Properties predicted by machine learning for materials that may not exist (not calculations):

Crystal & Symmetry & System & Functional & Remark & Result \\
\hline
Au2 Sb1 V1 & C2/m & - & ML-r²SCAN+rVV10, from the Fermi surface & - & mean plasma frequency 3.30 eV \\
amorphous SiO$_2$/HfO$_2$ gate stack with 50% Al–50% In oxide dipole layer & - & - & ML-r2SCAN meta-GGA & a learned potential made the glass; this method failed a lab check; the HfO2 is largely crystalline & gate threshold voltage shift -0.015 V \\
Li6 O2 Te1 & Fd$\bar{3}$m & (311)-oriented surface & ML-r2SCAN meta-GGA & - & γ$_{surf}$ 0.66 J/m^2 \\
LaAlO$_3$/NaSbO$_3$ interface grown on LSAT(001) & - & - & an ML model of a dielectric-dependent hybrid + spin-orbit coupling & this method failed a lab check & conduction band offset of NaSbO$_3$ with respect to LaAlO$_3$ -2.70 eV \\